Estimated by a model fitted to DFT

We ran ML-estimated r2SCAN+rVV10 on ZrN(100) on Mg$_2$Si(111) (remark: this method failed a lab check: work of separation) and found that its work of separation is 1.11 J/m². We ran ML-estimated r2SCAN+rVV10 on ErMg(100) on Cu$_3$Au(111) and found that its work of separation is 2.91 J/m². When CoPt(100) on LaGaO$_3$(001) is calculated with ML-estimated r2SCAN+rVV10 (remark: this method failed a lab check: work of separation), the work of separation is 2.04 J/m². When PtCoO$_2$(01-12) on tetragonal HfO$_2$(100) is calculated with ML-estimated r2SCAN+rVV10 (remark: this method failed a lab check: work of separation), the work of separation is 1.48 J/m². When CdTe(100) on MgO(100) is calculated with ML-estimated r2SCAN+rVV10, the work of separation is 0.39 J/m². When Li$_2$Te(111) on AlP(100) is calculated with ML-estimated r2SCAN+rVV10, the work of separation is 0.82 J/m². We ran ML-estimated r2SCAN+rVV10 on Fe(110) on ScNiBi(110) (remark: this method failed a lab check: work of separation) and found that its work of separation is 2.84 J/m². We ran ML-estimated r2SCAN+rVV10 on Ni$_2$Si(100) on MgF$_2$(100) (remark: this method failed a lab check: work of separation) and found that its work of separation is 0.46 J/m². When ErAs(100) on Cu$_3$VSe$_4$(100) is calculated with ML-estimated r2SCAN+rVV10 (remark: this method failed a lab check: work of separation), the work of separation is 1.05 J/m². We ran ML-estimated r2SCAN+rVV10 on YIr$_2$(111) on GaF$_3$(0001) (remark: this method failed a lab check: work of separation) and found that its work of separation is 3.02 J/m². When Zr$_3$Te(101) on PdTe(10-10) is calculated with ML-estimated r2SCAN+rVV10, the work of separation is 2.45 J/m². We ran ML-estimated r2SCAN+rVV10 on PdTe(10-10) on ZrTe$_3$(001) and found that its work of separation is 0.31 J/m². We ran ML-estimated r2SCAN+rVV10 on Tl(0001)/Li$_3$PO$_4$(110) (lithiophosphate type) (remark: this method failed a lab check: a work of adhesion's change between two substrates) and found that its work of separation is 0.34 J/m². We ran ML-estimated r2SCAN+rVV10 on SnO$_2$(110) on SiGe(110) and found that its work of separation is 2.21 J/m². When Immm Rb2PtS2(011) on P-3m1 HfS2(0001) is calculated with ML-estimated r2SCAN+rVV10, the work of separation is 0.44 J/m². When Ir$_3$Si(001) on Rb$_2$TeCl$_6$(100) is calculated with ML-estimated r2SCAN+rVV10 (remark: this method failed a lab check: work of separation), the work of separation is 0.44 J/m². When Pb(001) on GaN(10−10) (wurtzite structure) is calculated with ML-estimated r2SCAN+rVV10 (remark: this method failed its lab check), the work of separation is 0.91 J/m². When P63/mmc TaS2(0001) on I4/mmm Rb2HgO2(001) is calculated with ML-estimated r2SCAN+rVV10 (remark: this method failed a lab check: work of separation), the work of separation is 0.4 J/m². We ran ML-estimated r2SCAN+rVV10 on HfGe$_2$(010) on Ti$_2$C(100) and found that its work of separation is 2.84 J/m². When LiRhO$_2$(0001) on hexagonal GaN(10-10) is calculated with ML-estimated r2SCAN+rVV10, the work of separation is 1.54 J/m². We ran ML-estimated r2SCAN+rVV10 on WC(10-10) on NbB$_2$(10-11) and found that its work of separation is 3.66 J/m². When VTc(100) on TmIn$_3$(100) is calculated with ML-estimated r2SCAN+rVV10, the work of separation is 3.25 J/m². We ran ML-estimated r2SCAN+rVV10 on Cr(110)/ThO$_2$(111) (fluorite type) (remark: this method failed a lab check: a work of adhesion's change between two substrates) and found that its work of separation is 1.75 J/m². We ran ML-estimated r2SCAN+rVV10 on Ti$_3$Al(0001) on TiAl(001) and found that its work of separation is 4.38 J/m². We ran ML-estimated r2SCAN+rVV10 on AlInAs$_2$(001) [zincblende (100)] on SrZn$_2$As$_2$(10-11) and found that its work of separation is 0.76 J/m². When AgAlTe$_2$(103) on YNiSb(110) is calculated with ML-estimated r2SCAN+rVV10, the work of separation is 1.29 J/m². When Ti$_8$Se$_3$(001) on HfGe$_2$(021) is calculated with ML-estimated r2SCAN+rVV10, the work of separation is 2.59 J/m². We ran ML-estimated r2SCAN+rVV10 on SrGa$_4$O$_7$(001) on Ca$_3$SnO(110) and found that its work of separation is 2.01 J/m². When Cmcm BaPdS2(010) on Immm K2PtS2(001) is calculated with ML-estimated r2SCAN+rVV10, the work of separation is 0.83 J/m². When Cmce Bi2TeO6(010) on P4/nmm BiOF(001) is calculated with ML-estimated r2SCAN+rVV10, the work of separation is 1.06 J/m². When GaS(0001) on CuAlS$_2$(101) is calculated with ML-estimated r2SCAN+rVV10, the work of separation is 0.18 J/m². When NbIr$_3$(110) on LaSb(100) is calculated with ML-estimated r2SCAN+rVV10, the work of separation is 3.02 J/m².